Estimates for ideal, clean interfaces

When MoP₂(021) grown on SrCuAs(0001) is calculated with estimated r2SCAN+rVV10 (remark: this method failed a lab check: work of separation), the work of separation is 1.2 J/m².

We ran estimated r2SCAN+rVV10 on ScB₂(101̄1) (aluminium diboride structure) covered by Mg(0001) (remark: this method has passed no lab check, and failed one on pairs that react) and found that its work of separation is 1.8 J/m².

We ran estimated r2SCAN+rVV10 on Ag(111) grown on Ca₂SnO₄(010) (remark: this method failed a lab check: work of separation) and found that its work of separation is 1 J/m².

When Zr₂Si(211) grown on Rb₂HgO₂(001) is calculated with estimated r2SCAN+rVV10 (remark: this method failed a lab check: work of separation), the work of separation is 0.3 J/m².

We ran estimated r2SCAN+rVV10 on Tc(0001) grown on HfB₂(0001) and found that its work of separation is 5.5 J/m².

When Ta₄AlC₃(0001) grown on Hf₅Ge₃(101̄1) is calculated with estimated r2SCAN+rVV10, the work of separation is 3.8 J/m².

We ran estimated r2SCAN+rVV10 on TaIr₃(100) grown on ZnGa₂Te₄(100) (remark: this method failed a lab check: work of separation) and found that its work of separation is 2.4 J/m².

We ran estimated r2SCAN+rVV10 on SrMg₂Bi₂(0001) grown on Sb₂Te₃(0001) and found that its work of separation is 0.4 J/m².

When Cs(100) grown on RuAl(110) is calculated with estimated r2SCAN+rVV10, the work of separation is 1.2 J/m².

When Pm-3m YPt3(100) on Ibam SiSe2(010) is calculated with estimated r2SCAN+rVV10 (remark: this method failed a lab check: work of separation), the work of separation is 1.8 J/m².

We ran estimated r2SCAN+rVV10 on LaOBr(001) (matlockite structure) covered by CuAu(101) (remark: this method failed a lab check: a work of adhesion's change between two substrates) and found that its work of separation is 0.4 J/m².

We ran estimated r2SCAN+rVV10 on Nb(100) grown on BaMg₂Bi₂(0001) (remark: this method failed a lab check: work of separation) and found that its work of separation is 1.9 J/m².

We ran estimated r2SCAN+rVV10 on ScPdSb(110) grown on LiO(112̄0) and found that its work of separation is 3.3 J/m².

We ran estimated r2SCAN+rVV10 on LaGa₂(101̄2) grown on Ca₄P₂O(001) (remark: this method failed a lab check: work of separation) and found that its work of separation is 1.3 J/m².

When Ni₂Si(100) grown on Pt(100) is calculated with estimated r2SCAN+rVV10, the work of separation is 4.5 J/m².

When Pm-3m VTc(100) on R-3m KPrS2(10-14) is calculated with estimated r2SCAN+rVV10 (remark: this method failed a lab check: work of separation), the work of separation is 1.6 J/m².

When BaCl₂(100) grown on Ba₂SnO₄(001) is calculated with estimated r2SCAN+rVV10, the work of separation is 0.3 J/m².

When ZrO₂(110) (polar orthorhombic hafnia structure) covered by Al₃Sc(111) is calculated with estimated r2SCAN+rVV10 (remark: this method failed a lab check: a work of adhesion's change between two substrates), the work of separation is 1.5 J/m².

When ZnGa₂O₄(110) grown on Ag₂SeO₄(011) is calculated with estimated r2SCAN+rVV10, the work of separation is 1.3 J/m².

We ran estimated r2SCAN+rVV10 on Cr(110) on Y2Si2O7(111) (thortveitite structure) (remark: this method failed a lab check: a work of adhesion's change between two substrates) and found that its work of separation is 1.6 J/m².

We ran estimated r2SCAN+rVV10 on PdHg(101) grown on NbGe₂(101̄0) and found that its work of separation is 2.3 J/m².

We ran estimated r2SCAN+rVV10 on P4/mbm Ta3B2(110) on P213 RhSi(111) and found that its work of separation is 4.8 J/m².

We ran estimated r2SCAN+rVV10 on Na(110) on BeO(11−20) (wurtzite structure) (remark: this method failed a lab check: a work of adhesion's change between two substrates) and found that its work of separation is 0.4 J/m².

When BiOCl(001) (matlockite structure) covered by Sr(001) is calculated with estimated r2SCAN+rVV10 (remark: this method failed a lab check: a work of adhesion's change between two substrates), the work of separation is 0.8 J/m².

When SrTiO₃(110) grown on Sr₂PdO₃(001) is calculated with estimated r2SCAN+rVV10, the work of separation is 0.8 J/m².

When ThIr₅(0001) grown on YNiSb(110) is calculated with estimated r2SCAN+rVV10 (remark: this method failed a lab check: work of separation), the work of separation is 3.7 J/m².

We ran estimated r2SCAN+rVV10 on AuZn(110) grown on YTaO₄(001) (remark: this method failed a lab check: work of separation) and found that its work of separation is 0.8 J/m².

We ran estimated r2SCAN+rVV10 on Ta₂C(0001) grown on GaP(100) (remark: this method failed a lab check: work of separation) and found that its work of separation is 3.5 J/m².

We ran estimated r2SCAN+rVV10 on Mo₂N(101) grown on NbP(103) and found that its work of separation is 4 J/m².

When P63/mmc Zr(10-10) on I41/amd Sn(100) is calculated with estimated r2SCAN+rVV10, the work of separation is 2.8 J/m².

We ran estimated r2SCAN+rVV10 on TiTc(110) grown on Pd₂Ge(101̄0) and found that its work of separation is 4 J/m².

We ran estimated r2SCAN+rVV10 on Mg(0001) grown on Co₂Si(101) and found that its work of separation is 2.9 J/m².